crystal & symmetry & system & theory & result \\
\hline
MnIn2 & I4/mcm & neutral Mn vacancy, Mn-rich & ML-r2SCAN & E_f (unrelaxed) 0.8 eV \\
orthorhombic Ca5Te4O & Immm, #71 & - & ML-HSE06 & bandgap calculated with spin–orbit coupling (SOC) 2.0 eV \\
orthorhombic ScInMgS4 & Imma, #74 & calculated at 300 K & ML-r2SCAN & volumetric specific heat at constant volume 1.7 MJ/(m³ K) \\
orthorhombic Zn2SiO4 (zinc silicate) & Imma, #74 & (010) slab & ML-r2SCAN+U & mean tensile surface stress (τ11 + τ22)/2 0.0 N/m \\